Machine-learning estimates (not first-principles results).

With ML-r²SCAN+rVV10, we obtain for LaSbP2 (space group No. 8) a F_vib(298 K) of -22 meV/atom.

With ML-DFT-r2SCAN, we obtain for Cd2Ge2N3P (space group C2) a F_vib(298 K) of 30 meV/atom.

Calculations on Fe6Si8Pb2W3C4 (space group No. 57) with ML-DFT-r2SCAN yield a F_vib(298 K) of 26 meV/atom.

Calculations on CaSr2Se3 (space group No. 164) with ML-r²SCAN+rVV10 yield a F_vib(298 K) of -38 meV/atom.

Calculations on Ag7SbTe6 (space group No. 146) with ML-r²SCAN+rVV10 yield a F_vib(298 K) of -81 meV/atom.

With ML-DFT-r2SCAN, we obtain for YNi2Si2 (space group I4/mmm) a F_vib(298 K) of 6 meV/atom.

With ML-DFT-r2SCAN, we obtain for GdHo3S6 (space group P21/m) a F_vib(298 K) of -16 meV/atom.

With ML-DFT-r2SCAN, we obtain for NiTa4P (space group No. 124) a F_vib(298 K) of -15 meV/atom.

Calculations on FeMn2BO6 (space group No. 146) with ML-r²SCAN+U yield a F_vib(298 K) of 63 meV/atom.

Calculations on Bi2LaO4I (space group No. 123) with ML-DFT-r2SCAN yield a F_vib(298 K) of -7 meV/atom.

Calculations on CrMnO3 (space group No. 2) with ML-r²SCAN+U yield a F_vib(298 K) of 56 meV/atom.

Calculations on RhZnCuO4 (space group No. 74) with ML-DFT-r2SCAN yield a F_vib(298 K) of 43 meV/atom.

Calculations on VK2Cl4F2 (space group No. 12) with ML-r²SCAN+U yield a F_vib(298 K) of -23 meV/atom.

Calculations on Ga2La (space group No. 191) with ML-DFT-r2SCAN yield a F_vib(298 K) of -44 meV/atom.

With ML-DFT-r2SCAN, we obtain for YLa4ON4 (space group No. 87) a F_vib(298 K) of 1 meV/atom.

Calculations on SiSn3Te3AsAu4 (space group P1) with ML-DFT-r2SCAN yield a F_vib(298 K) of -65 meV/atom.

With ML-r²SCAN+rVV10, we obtain for PaAs3 (space group No. 11) a F_vib(298 K) of -33 meV/atom.

Calculations on CsNaCl2 (space group C2/c) with ML-r²SCAN+rVV10 yield a F_vib(298 K) of -55 meV/atom.

With ML-r²SCAN+rVV10, we obtain for BaSb (space group P-62m) a F_vib(298 K) of -73 meV/atom.

With ML-DFT-r2SCAN, we obtain for Ti3Th9S4 (space group No. 160) a F_vib(298 K) of -40 meV/atom.

Calculations on NiY4Sb (space group No. 124) with ML-DFT-r2SCAN yield a F_vib(298 K) of -48 meV/atom.

With ML-DFT-r2SCAN, we obtain for BiIn3K9F21 (space group No. 19) a F_vib(298 K) of -13 meV/atom.

With ML-DFT-r2SCAN, we obtain for Hf4MgVBi4Pd4Rh (space group P1) a F_vib(298 K) of -42 meV/atom.

Calculations on Er2Cs3I9 (space group No. 194) with ML-r²SCAN+rVV10 yield a F_vib(298 K) of -99 meV/atom.

Calculations on Tl3NaI4Te2O12 (space group No. 12) with ML-DFT-r2SCAN yield a F_vib(298 K) of -6 meV/atom.

Calculations on MgC2Se2O6F6 (space group No. 148) with ML-r²SCAN+rVV10 yield a F_vib(298 K) of 51 meV/atom.

With ML-r²SCAN+U, we obtain for In2AlCrO6 (space group R3) a F_vib(298 K) of 51 meV/atom.

With ML-r²SCAN+rVV10, we obtain for Sc2OSe2 (space group No. 12) a F_vib(298 K) of 1 meV/atom.

With ML-DFT-r2SCAN, we obtain for Ga3InO6 (space group R-3) a F_vib(298 K) of 44 meV/atom.

With ML-r²SCAN+rVV10, we obtain for InLaSr3S6 (space group No. 167) a F_vib(298 K) of -24 meV/atom.

Calculations on BaGeSi (space group No. 62) with ML-DFT-r2SCAN yield a F_vib(298 K) of -40 meV/atom.

Calculations on HgCaBaSb2 (space group No. 36) with ML-r²SCAN+rVV10 yield a F_vib(298 K) of -66 meV/atom.